| Formula | Symmetry | System | Method | Remark | Result |
|---|---|---|---|---|---|
| HfNbONS$_{2}$ | P2$_{1}$, #4 | - | ML-r²SCAN | - | modulus of rigidity 75 GPa |
| MgGa$_{2}$Se$_{4}$ bilayer | - | - | ML-r²SCAN+rVV10 | this method failed a lab check | interfacial work of separation 0.246 J/m2 |
| ZrTiGeSe$_{2}$ | R3m, #160 | - | ML-r²SCAN | - | E$_{form}$ -1.11 eV/atom |
| amorphous SiO2/HfO2 with an oxide layer of 75% Te and 25% W | - | - | ML-r²SCAN | a learned potential made the glass; this method failed a lab check; the HfO2 is largely crystalline | threshold voltage shift -0.840 V |
| KTaO$_{3}$/Ba$_{0.5}$Pb$_{0.5}$TiO$_{3}$ grown on Ca$_{0.5}$Pb$_{0.5}$Sn$_{0.5}$Ti$_{0.5}$O$_{3}$(001) | - | - | an ML model of a dielectric-dependent hybrid with spin–orbit coupling | this method failed a lab check | hole barrier from KTaO$_{3}$ into Ba$_{0.5}$Pb$_{0.5}$TiO$_{3}$ -1.11 eV |
| Mg$_{2}$Cd$_{2}$Te$_{3}$Se | C2, #5 | nickel dopant on a magnesium site, in the growth regime where the defect forms most readily | ML-r²SCAN+rVV10 with HSE06 band edges | further charges may be stable | E$_{form}$ (E$_{F}$ at midgap) 0.81 eV |
| FeGeI bilayer | - | - | ML-r²SCAN+rVV10 | this method failed a lab check | interfacial work of separation 0.307 J/m2 |
| Nb3Ti4 | R-3m | (10-17) surface | ML-r²SCAN | - | electron work function 4.03 eV |